Machine-learning estimates, not calculations

At the ML-HSE06 level, the first-neighbour pair formed by a single Cl interstitial and P substituting for C in C (space group Fd-3m) (remark: shallow levels aren't counted) shows a transition level above valence band (0/-1) of 4.86 eV.
At the ML-predicted HSE06 level, the Ta_Al-Cu_i pair in alpha-Al2O3 (space group R-3c) (remark: shallow levels aren't counted) shows a E(+4/+3) − E_VBM of 1.89 eV.
According to ML-HSE06, a complex of a Ba_Zr substitution and a Hf atom occupying a Zr site in monoclinic ZrO2 (remark: shallow levels aren't counted) has a transition level above valence band (+2/+1) of 0.28 eV.
At the ML-HSE06 level, the 1NN complex of N occupying one O site with Cu on the Be sublattice in wurtzite BeO (space group P63mc) (remark: shallow levels aren't counted) shows a transition level above valence band (+2/+1) of 0.75 eV.
At the ML-predicted HSE06 level, C at an O site paired with Cu on the Hf site in monoclinic HfO2 (remark: shallow levels aren't counted) shows a +3/+2 thermodynamic level (from VBM) of 2.23 eV.
At the ML-estimated HSE06 level, substitutional Au on the Si sublattice paired with P on the Si site in 4H-SiC (space group P63mc) (remark: shallow levels aren't counted) shows a +1/0 level relative to the VBM of 0.43 eV.
According to ML-predicted HSE06, the In_Ge-C_i complex in Ge-I (remark: shallow levels aren't counted) has a transition level above valence band (0/-1) of 0.46 eV.
According to ML-HSE06, the nearest-neighbour pair of the Cl_O substitutional defect and the Si_Ti substitutional defect in anatase (TiO2) (remark: shallow levels aren't counted) has a +7/+3 ionization level above the VBM of 0.83 eV.
According to ML-estimated HSE06, a Na atom occupying a Si site next to a Ti_Si substitution in HfSiO4 (space group I41/amd) (remark: shallow levels aren't counted) has a (0/-1) level measured from the valence band maximum of 1.46 eV.
At the surrogate HSE06 level, the Ga_La-Ga_O complex in hexagonal La2O3 (remark: shallow levels aren't counted) shows a transition level above valence band (-3/-4) of 4.95 eV.
According to estimated HSE06, a nearest-neighbor pair of S in place of one N atom and substitutional La on the B sublattice in BN (space group F-43m) (remark: shallow levels aren't counted) has a transition level for +2/+1 relative to the VBM of 0.52 eV.
According to ML-predicted HSE06, Mn on Si's site next to Sr on Si's site in orthorhombic Si2N2O (remark: shallow levels aren't counted) has a transition level above valence band (+2/+1) of 0.07 eV.
At the surrogate HSE06 level, substitutional C on the N site paired with substitutional Sn on the Si site at nearest-neighbour distance in β-Si3N4 (remark: shallow levels aren't counted) shows a +1/0 level relative to the VBM of 1.29 eV.
At the ML-estimated DFT-HSE06 level, a N-for-O substitution next to a vanadium interstitial in rutile stannic oxide (space group P4₂/mnm, tetragonal) (remark: shallow levels aren't counted) shows a (2+/+) defect level above the top of the valence band of 2.62 eV.
According to ML-predicted HSE06, Ti replacing a Zn atom next to a vacancy on the Zn site in InGaZnO4 (space group P2/m) (an ordered alloy) (remark: shallow levels aren't counted) has a ε(+2/+1) above the valence band maximum of 0.5 eV.
According to ML-HSE06, the Mo_S-Sc_Mo pair in bulk 2H-MoS2 (remark: shallow levels aren't counted) has a E(+1/0) − E_VBM of 0.18 eV.